Note: every value here is a machine-learned estimate of the named method's result; none was calculated or measured. Some random noise has been added.

We report the ML-estimated HSE06 defect-pair binding energy (all species neutral, positive for attraction) for an extra B atom between lattice sites paired with Ti at an interstitial site at nearest-neighbour distance in TiO2 (I41/amd) as -0.7 eV.
What does ML-estimated HSE06 give for the pairwise binding energy of the 1NN complex of As substituting for O with an extra O atom between lattice sites in orthorhombic Si2N2O (remark: all defects neutral)? 1.69 eV.
For the binding energy of the O interstitial and Se substituting for O in adjacent positions in the ZnO lattice (remark: all defects neutral), ML-estimated HSE06 yields about -0.2 eV.
Applied to a pair of adjacent defects in AlN comprising a single S atom replacing N and S substituting for N (remark: all defects neutral), ML-estimated HSE06 gives the pairwise binding energy as about 0.4 eV.
Question: For Re on the Zn sublattice adjacent to a single P atom replacing S in ZnS (remark: all defects neutral), what is the binding energy in ML-estimated HSE06? Answer: 3.89 eV.
Here the binding energy (energy released when two neutral defects form a neutral pair) for Li at an interstitial site directly beside one Cd atom in place of a host Al atom in rhombohedral LaAlO3 is given by ML-estimated HSE06 as 4.35 eV.
For a defect pair in zinc-blende CdTe with a single Sc interstitial next to one In atom in place of a host Cd atom (remark: all defects neutral), the defect-pair binding energy expected from ML-estimated HSE06 is 0.66 eV.
As for F at a site normally held by O and the Ag-on-Mg substitution on neighbouring sites in MgO, the pair dissociation energy (energy needed to split the neutral pair into isolated neutral defects) with ML-estimated HSE06 comes out at 5.8 eV.
Checked the ML-estimated HSE06 pair binding energy (neutral charge states, negative if unbound) for Sr occupying one In site immediately neighbouring the W interstitial in InGaAs2 (P-4m2) and got about 1.7 eV.
The short answer is that the ML-estimated HSE06 binding energy (separated minus paired, all defects neutral) for the vanadium interstitial directly beside a single C atom replacing O in SnO is 1.7 eV.
The entry for the first-neighbour pair formed by one Cr atom in an interstitial position and the Mg_Ga substitutional defect in GaP (F-43m) records the ML-estimated HSE06 association energy (energy released on pairing, with all species neutral) as about 2.26 eV.
If you need the pair binding energy (neutral charge states, negative if unbound) for the first-neighbour pair formed by a single Zr vacancy and a single Si vacancy in zircon, ZrSiO4, ML-estimated HSE06 gives 4.00 eV.
For the pair binding strength (energy by which the neutral pair lies below its separate neutral constituents) of the Ta-on-Hf substitution with the Ti_i defect as its nearest neighbour in hafnon, HfSiO4, ML-estimated HSE06 yields 1.4 eV.
If ML-estimated HSE06 is used for a vacancy on the N sublattice paired with Ti on the Si sublattice at nearest-neighbour distance in orthorhombic Si2N2O, the resulting binding energy (drop in energy from two distant neutral defects to one neutral pair) is 1.61 eV.
Our ML-estimated HSE06 estimate of the defect-pair binding energy for the 1NN complex of the Re-on-Zn substitution with the P-on-S substitution in zinc-blende ZnS (remark: all defects neutral) is 4.01 eV.
In the ML-estimated HSE06 description of C substituting for Zn and substitutional Sb on the Zn site in adjacent positions in the zinc-blende ZnS lattice, the binding energy (drop in energy from two distant neutral defects to one neutral pair) is 1.96 eV.
We consider the nearest-neighbour configuration of O on the Sb sublattice and Ru on the Ga sublattice in zinc-blende GaSb, for which the ML-estimated HSE06 association energy (energy released on pairing, with all species neutral) is 0.4 eV.
